the interface of InAsP (P fraction 0.0625) with Al0.875Ga0.125As0.75Sb0.25 on In0.375Ga0.625As(001) was studied in ML-HSE06 with spin–orbit coupling (remark: this method failed a lab check), where its conduction-band offset (Al0.875Ga0.125As0.75Sb0.25 minus InAs0.9375P0.0625) equals 0.93 eV.
Within ML-HSE06 with spin–orbit coupling, the interface of InGaAs (In fraction 0.5) with AlAsSb (Sb fraction 0.3125) on InP(001) (remark: this method failed a lab check) is found to have a conduction-band offset (AlAs0.6875Sb0.3125 minus In0.5Ga0.5As) of 0.74 eV.
Within ML-HSE06 with spin–orbit coupling, the interface of InGaP (In fraction 0.3125) with gallium antimonide on GaP(001) (remark: this method failed a lab check) is found to have a conduction-band offset (GaSb minus In0.3125Ga0.6875P) of -0.33 eV.
Within ML-HSE06 with spin–orbit coupling, the interface of aluminum antimonide with In0.125Al0.625Ga0.25Sb on GaSb(001) (remark: this method failed a lab check) is found to have a conduction-band offset (In0.125Al0.625Ga0.25Sb minus AlSb) of 0.01 eV.